Compound; Symmetry; System; Theory; Remark; Result
H2PdBr6O18; R-3, rhombohedral; -; ML-HSE06; -; predicted bandgap energy 3.41 eV
Bi2CdO; Pmna, orthorhombic; -; ML-r²SCAN; -; formation energy -0.51 eV per atom
CuKGeO3; P1, triclinic; native germanium interstitial, in the growth that favours it most; ML-r2SCAN with HSE06 band edges; further charges may be stable; defect formation energy with EF halfway between the VBM and CBM 3.81 eV
TaIrAl; I4mm; (112) surface; ML-RPBE; -; DFT (RPBE) adsorption energy for N* -1.51 eV
I-43d Bi4Ge3O12(100) on P3121 Se(10-10), fit 2; -; -; ML-r2SCAN+rVV10; this method failed a lab check; ideal work of separation 0.27 J/m²
Ti (0001) bonded to Si3N4 (10−10) (β-silicon nitride type); -; -; ML-r2SCAN+rVV10 with HSE06 band edges; -; φBn 2.86 eV
AlSn3N4; Imma, orthorhombic; -; ML-HSE06 with spin-orbit coupling where it matters, over all directions; -; me* 0.41 m_e
CaIn2N2; R-3m; (10-11) surface, from the bulk band edges; ML-r²SCAN; -; IP 3.50 eV
PtS2(0001) surface; P-3m1, trigonal; -; ML-r²SCAN; -; energy of hydrogen adsorption with the regularized-restored SCAN (r²SCAN) functional 0.83 eV
a-Al0.82Nb0.12Hf0.06O1.65; -; -; ML-r2SCAN+rVV10; a learned potential made the glass; tensile modulus 154 GPa
film of TaC (100) (Fm-3m) on Ba2NF (10-14) (R-3m); -; -; ML-r2SCAN+rVV10; this method failed a lab check; ideal work of separation 1.34 J/m²
Ir4PbSr5O18; P1, triclinic; -; ML-r²SCAN; -; static k value 19.8